Machine-learning estimates, not calculations

beta-trisilicon tetranitride in P6_3/m, #176, hafnium–indium defect pair (Hf(Si)–In(Si))
functional: ML-DFT-HSE06
binding energy (positive if they attract) (Fermi level at the valence band's top): 0.14 eV

monoclinic hafnium dioxide in P2_1/c, #14, aluminum–nitrogen defect pair (Al(Hf)–N(i))
functional: ML-DFT-HSE06
remark: shallow levels aren't counted
transition level above valence band (0/-2): 3.07 eV

alpha-quartz germanium oxide, carbon–indium defect pair (C(O)–In(Ge))
functional: estimated DFT-HSE06
binding energy (positive if they attract) (C_O(-1) + In_Ge(-1) → C_O–In_Ge(-2)): -0.71 eV

diamond cubic Si in Fd-3m, Al on Si's site next to a vacancy of Si
functional: ML-DFT-HSE06
binding energy (positive if they attract) (Al_Si(-1) + v_Si(+1) → Al_Si–v_Si(0)): 1.61 eV

cubic carbon (C) in Fd-3m, #227, vacancy-assisted diffusion of substitutional sulfur on carbon sites, diamond-cubic, doubly negative
functional: surrogate DFT-r2SCAN
migration barrier: 7.39 eV

wurtzite aluminium nitride, sodium–nickel defect pair (Na(Al)–Ni(i))
functional: surrogate DFT-HSE06
remark: shallow levels aren't counted
transition level above valence band (-1/-2): 3.89 eV

cubic yttrium(III) oxide, zinc–zirconium defect pair (Zn(Y)–Zr(Y))
functional: ML-DFT-HSE06
binding energy (positive if they attract) (Zn_Y(-1) + Zr_Y(-1) → Zn_Y–Zr_Y(-2)): 0.7 eV

ZrO2 in P21/c, N migration by the interstitial mechanism, monoclinic, charge -1
functional: estimated DFT-HSE06
migration barrier: 2.01 eV

4H-SiC in P63mc, F on C's site next to Fe on C's site
functional: ML-predicted DFT-HSE06
binding energy (positive if they attract) (F_C(0) + Fe_C(-1) → F_C–Fe_C(-1)): 2.1 eV

α-aluminium oxide in R-3c, #167, beryllium–sulfur defect pair (Be(Al)–S(O))
functional: ML-estimated DFT-HSE06
binding energy (positive if they attract) (Be_Al(+1) + S_O(+2) → Be_Al–S_O(+3)): 3.36 eV

bromellite (beryllium monoxide), chlorine–indium defect pair (Cl(O)–In(Be))
functional: estimated DFT-HSE06
binding energy (positive if they attract) (Fermi level at the valence band's top): -0.66 eV

wurtzite zinc monoxide in P6_3mc, #186, gallium–manganese defect pair (Ga(Zn)–Mn(i))
functional: ML-predicted DFT-HSE06
binding energy (positive if they attract) (Ga_Zn(+1) + Mn_i(0) → Ga_Zn–Mn_i(+1)): 0.07 eV

quartz (silicon(IV) oxide) in P3_221, #154, yttrium–copper defect pair (Y(Si)–Cu(i))
functional: surrogate DFT-HSE06
remark: shallow levels aren't counted
transition level above valence band (+2/+1): 0.36 eV

cubic BAs in F-43m, As on B's site next to W on B's site
functional: ML-DFT-HSE06
binding energy (positive if they attract) (As_B(+1) + W_B(+1) → As_B–W_B(+2)): -0.04 eV

cubic magnesium monoxide (MgO) in Fm-3m, #225, selenium–oxygen defect pair (Se(O)–O(i))
functional: ML-predicted DFT-HSE06
remark: shallow levels aren't counted
transition level above valence band (+4/+3): 0.14 eV

anatase TiO2 in I41/amd, C on O's site next to Mn on Ti's site
functional: ML-estimated DFT-HSE06
binding energy (positive if they attract) (Fermi level at the conduction band's bottom): -0.18 eV